Estimated by a model fitted to DFT

| formula | space group | system | theory | pair binding energy (p-type limit, E_F = E_v, energy released on pairing) [eV] |
|---|---|---|---|---|
| zinc-blende CdTe | F-43m | I on Te's site next to interstitial K | surrogate HSE06 | -0.28 |